Learned estimates of DFT results for known or invented materials

- CrCs2Te8 [P2_1/c]: ML-r²SCAN+rVV10 mean electron effective mass 1.62 electron masses
- Ba2Li2Se5Th [P4/mbm]: ML-r²SCAN+rVV10 mean electron effective mass 0.66 electron masses
- Lu2Mn2O5 [Pc]: ML-r²SCAN+U+rVV10 mean electron effective mass 0.44 electron masses
- F6GeInTl [P312]: ML-r²SCAN mean electron effective mass 0.91 electron masses